Surrogate-model predictions for materials that may not exist (not first-principles results).

Formula & Space group & Method & Result \\
\hline
Hg8Zn3VSe12 & P1 & ML-HSE06 & estimated band gap 0.1 eV \\
C20H20N6O8Co & P-1 & ML-r2SCAN+rVV10 & hole mass 22 m_e \\
Mo₂O₉Re₂ & I4/mmm, no. 139 & ML-r2SCAN+U+rVV10 & formation energy -1.8 eV per atom \\
Cu₁₈In₅La₆Pd₁₂Y₄ & P4/mmm, no. 123 & ML-r²SCAN & estimated band gap 0.0 eV \\